All results below come from a machine-learned surrogate that estimates what the named method would give; none is a calculation or measurement. Some random noise has been added.

Method: ML-predicted DFT-r2SCAN; property: segregation energy per atom (most stable interface position minus a position inside the semiconductor); structure: C substituting for Si at the interface of Si(100) with an overlayer of Ni3Ge (remark: an idealized interface); value: -0.5 eV.
ML-predicted DFT-r2SCAN predicts the interfacial dopant segregation energy for the Sc_i defect at the LaIr5/Si(111) interface (remark: an idealized interface) to be -2.2 eV.
The ML-predicted DFT-r2SCAN value of the segregation energy for an extra Cr atom between lattice sites at the Si(100) face beneath a layer of CaPb3 (remark: an idealized interface) is -1.5 eV.
[ML-predicted DFT-r2SCAN] The minimum segregation energy (interface minus semiconductor interior, at the most favourable site) for Te on the Si sublattice at the boundary between Si(111) and a film of Rh2Sn (remark: an idealized interface) is -1.91 eV.
Our ML-predicted DFT-r2SCAN estimate of the solute segregation energy (energy with the dopant at its preferred interface site less that with it in the semiconductor) for the Al2O3/Si(100) interface with In on the Si sublattice (remark: an idealized interface; a learned potential made the glass) is about 0.3 eV.
For a single vanadium interstitial at an interface site in the Nb3Ga2/Si(110) stack (remark: an idealized interface), ML-predicted DFT-r2SCAN gives the interface segregation energy (referenced to the dopant inside the semiconductor, negative if the best interface site attracts it) as -3.10 eV.
With exchange and correlation described by ML-predicted DFT-r2SCAN, the solute segregation energy (energy with the dopant at its preferred interface site less that with it in the semiconductor) for an interstitial Mo atom at the Be (hcp)/Ge(110) interface (remark: an idealized interface) is about -2.9 eV.
Applied to one Zn atom in an interstitial position located at the Si(110)/Ta (bcc) boundary (remark: an idealized interface), ML-predicted DFT-r2SCAN gives the dopant segregation energy as -2.3 eV.
ML-predicted DFT-r2SCAN predicts the bulk-to-interface transfer energy (dopant energy at the best interface site minus that in the semiconductor) for an extra Cr atom between lattice sites at the interface of Mg2La on Si(111) (remark: an idealized interface) to be about -2.4 eV.
